amorphous Sb$_{37}$As$_{26}$Se$_{19}$P$_{18}$ / ML-r2SCAN+rVV10 (remark: a learned potential made the glass) / Young's modulus E 29 GPa
Pbcn CaB2O4(001) on P4/nmm LaCuOS(001) / ML-r2SCAN+rVV10 with HSE06 band edges / valence band offset (CaB$_{2}$O$_{4}$ relative to LaCuOS) -3.4 eV